Machine-learning estimates, not calculations

surrogate hybrid DFT (HSE06) run on corundum (alumina), La_Al–W_Al finished: pairing energy (La_Al⁰ + W_Al⁺³ → (La_Al-W_Al)⁺³, energy cost of separating the pair) = 0.37 eV
ML-estimated hybrid DFT (HSE06) run on gallium nitride (GaN), Ta_Ga–Gaᵢ (remark: shallow levels aren't counted) finished: donor level (+1/0) above Ev = 3.04 eV
ML-estimated hybrid DFT (HSE06) run on baddeleyite-type hafnium oxide, F_O–Niᵢ (remark: shallow levels aren't counted) finished: double donor level (+2/+1) above Ev = 2.94 eV
ML-estimated hybrid DFT (HSE06) run on IGZO (InGaZnO₄) (space group P2/m), Fe_Zn–Si_O, long-range-ordered alloy finished: pairing energy (Fe_Zn⁰ + Si_O⁰ → (Fe_Zn-Si_O)⁰, energy cost of separating the pair) = 1.16 eV
surrogate hybrid DFT (HSE06) run on ordered Hf₀.₅Zr₀.₅O₂ (space group Pc), V_O–Coᵢ, long-range-ordered alloy (remark: shallow levels aren't counted) finished: triple acceptor level (-2/-3) below Ec = 0.35 eV
ML-predicted hybrid DFT (HSE06) run on 4H-silicon carbide, B_Si–Y_C finished: pairing energy (B_Si⁻¹ + Y_C⁺¹ → (B_Si-Y_C)⁰, energy cost of separating the pair) = 2.45 eV
ML-predicted hybrid DFT (HSE06) run on indium phosphide (InP), Cd_In–Feᵢ finished: pairing energy (Cd_In⁻¹ + Feᵢ⁺¹ → (Cd_In-Feᵢ)⁰, energy cost of separating the pair) = 0.52 eV
estimated hybrid DFT (HSE06) run on aluminum nitride (AlN), Be_Al–Fe_Al (remark: shallow levels aren't counted) finished: double acceptor level (-1/-2) above Ev = 3.94 eV
ML-estimated hybrid DFT (HSE06) run on zircon-type ZrSiO₄, Ni_Si–V_Si finished: pairing energy (Ni_Si⁰ + V_Si⁰ → (Ni_Si-V_Si)⁰, energy cost of separating the pair) = 1.01 eV
estimated hybrid DFT (HSE06) run on β-Si3N4 (space group P63/m), K on Si's site next to interstitial H finished: pairing energy (n-type limit, EF = Ec, energy cost of separating the pair) = -0.84 eV
surrogate hybrid DFT (HSE06) run on α-quartz silica (space group P3₂21), As_O–Fᵢ (remark: shallow levels aren't counted) finished: double donor level (+2/+1) above Ev = 1.11 eV
ML-estimated hybrid DFT (HSE06) run on germanium (Ge), As_Ge–Na_Ge (remark: shallow levels aren't counted) finished: acceptor level (0/-1) above Ev = 0.32 eV
ML-estimated hybrid DFT (HSE06) run on α-SnO (space group P4/nmm), As on O's site next to C on Sn's site (remark: shallow levels aren't counted) finished: transition level (+1/-1) above Ev = 0.54 eV
ML-estimated hybrid DFT (HSE06) run on silicon (Si), Al_Si–Cl_Si finished: pairing energy (Al_Si⁻¹ + Cl_Si⁺¹ → (Al_Si-Cl_Si)⁰, energy cost of separating the pair) = 1.55 eV
ML-predicted hybrid DFT (HSE06) run on rutile SnO2 (space group P42/mnm), Ca on Sn's site next to Se on O's site (remark: shallow levels aren't counted) finished: transition level (+2/0) below Ec = 1.28 eV
ML-predicted hybrid DFT (HSE06) run on ceria (CeO₂), Mo_Ce–Se_O finished: pairing energy (Mo_Ce⁺² + Se_O⁺⁶ → (Mo_Ce-Se_O)⁺⁸, energy cost of separating the pair) = -0.99 eV
estimated hybrid DFT (HSE06) run on monoclinic ZrO2 (space group P21/c), Ta on Zr's site next to Ta on Zr's site (remark: shallow levels aren't counted) finished: double donor level (+2/+1) below Ec = 0.86 eV
estimated hybrid DFT (HSE06) run on zinc-blende GaSb (space group F-43m), F on Sb's site next to P on Ga's site (remark: shallow levels aren't counted) finished: transition level (+2/0) above Ev = 0.22 eV
ML-estimated hybrid DFT (HSE06) run on hexagonal lanthanum oxide (space group P3̄m1), Cu_La–In_La (remark: shallow levels aren't counted) finished: donor level (+1/0) above Ev = 0.55 eV
ML-predicted hybrid DFT (HSE06) run on cuprite (cuprous oxide), Ca_Cu–Ge_Cu finished: pairing energy (n-type limit, EF = Ec, energy cost of separating the pair) = 0.39 eV
surrogate hybrid DFT (HSE06) run on orthorhombic yttrium fluoride (space group Pnma), Bᵢ diffusion, q=+1 finished: migration barrier = 1.02 eV
ML-hybrid DFT (HSE06) run on wurtzite ZnO (space group P63mc), C on O's site next to interstitial Li finished: pairing energy (C_O⁺² + Liᵢ⁺¹ → (C_O-Liᵢ)⁺³, energy cost of separating the pair) = -0.56 eV
estimated hybrid DFT (HSE06) run on sinoite (disilicon dinitride oxide), Se_O–Ta_Si (remark: shallow levels aren't counted) finished: acceptor level (0/-1) above Ev = 4.53 eV
ML-estimated hybrid DFT (HSE06) run on zinc-blende AlAs (space group F-43m), Cl on As's site next to a vacancy of Al finished: pairing energy (Cl_As⁺² + V_Al⁻² → (Cl_As-V_Al)⁰, energy cost of separating the pair) = 2.62 eV